Estimated by a model fitted to DFT

1. hexagonal Dy(0001)/rock-salt LiI(100) interface: surrogate r2SCAN+rVV10 (remark: this method failed a lab check: work of separation) work of separation 0.55 J/m²
2. Hf(0001)/YTaO4(010) interface: surrogate r2SCAN+rVV10 (remark: this method failed a lab check: a work of adhesion's change between two substrates) work of separation 1.75 J/m²
3. Pmmn Cu3Al(100) on P63/mmc ZrNi3(10-10): surrogate r2SCAN+rVV10 work of separation 4.01 J/m²
4. tetragonal Mo2B(101)/B27-TiB(210) interface: surrogate r2SCAN+rVV10 work of separation 4.71 J/m²
5. K(110)/LiTaO3(10−10) interface: surrogate r2SCAN+rVV10 (remark: this method failed a lab check: a work of adhesion's change between two substrates) work of separation 0.81 J/m²
6. wurtz-stannite Cu2MgSiS4(010)/hexagonal MgTe(10-10) interface: surrogate r2SCAN+rVV10 work of separation 0.38 J/m²
7. CsCl-type SmRh(111)/cubic BaZrO3(100) interface: surrogate r2SCAN+rVV10 (remark: this method failed a lab check: work of separation) work of separation 2.12 J/m²
8. cubic TiIr3(110)/rhombohedral PrAlO3(01-12) interface: surrogate r2SCAN+rVV10 (remark: this method failed a lab check: work of separation) work of separation 2.16 J/m²